According to ML-r²SCAN with HSE06's shift, amorphous boron silicon oxynitride (B0.9Si0.1O1.033N0.344) (remark: a learned potential made the glass; this method failed a lab check) has an estimated Tauc band gap of 5.60 eV.
According to ML-r²SCAN, the O impurity in Ir at T = 650 K has a grain-boundary segregation free energy ΔG_seg of -1.39 eV.
At the ML-r²SCAN+rVV10 level, the Li-terminated LiAlO2(101)–TiN(001) interface (remark: this method failed a lab check) shows an ideal work of separation (W_sep) of 1.07 J/m^2.
At the ML-r²SCAN level, the (010) surface plane of orthorhombic Zr2Nb3In3Si3B3 (Pmn2_1, #31) shows a surface energy γ of 0.65 J/m^2.
According to ML-r²SCAN, the (001) surface plane of tetragonal SrAg2Si2 (I4/mmm, #139) has a work function φ of 3.52 eV.
At the ML-r²SCAN level, the (210) surface plane of tetragonal Yb2Pd2Cd (P4/mbm, #127) shows a work function φ of 3.38 eV.
According to ML-r²SCAN+rVV10, a bilayer of BiTe3 (remark: this method failed a lab check) has an interfacial work of separation of 0.373 J/m^2.
According to ML-r²SCAN, Li2CdSnSe4 (Pmn21) has an ε_s of 8.3.
At the ML-HSE06 level, N replacing Te (NTe) in tetragonal BaTe3 (P-42_1m, #113) (remark: further charges may be stable) shows a (0/-) acceptor level above the valence band of 0.63 eV.
At the ML-r²SCAN+rVV10 with HSE06 band edges level, the BaSe(100)/TiS3(001) interface shows a valence band offset (BaSe relative to TiS3) of 0.60 eV.
At the ML-r²SCAN+rVV10 level, amorphous Zn0.5In0.35Hf0.15Ox (remark: a learned potential made the glass) shows a mass density ρ_m of 6.84 g cm⁻³.
At the ML-r²SCAN level, orthorhombic Nd2Ni7P4 (Pmn2_1, #31) shows a plasma energy of 1.91 eV.
At the ML-r²SCAN level, amorphous Ga79Mg21 oxide (remark: a learned potential made the glass) shows an ε_s of 10.9.
At the ML-GGA-PBEsol level, tetragonal CaCuSb (P4/nmm, #129) shows a B_0 of 59 GPa.
According to ML-r²SCAN, the (011) surface plane of triclinic Si2Ag24GeS18 (P-1, #2) has an E_vac − E_VBM of 5.45 eV.
At the ML-r²SCANh level, monoclinic SrMgLaPtO6 (Pc, #7) shows an electronic part of the relative permittivity (ε_el) of 7.38.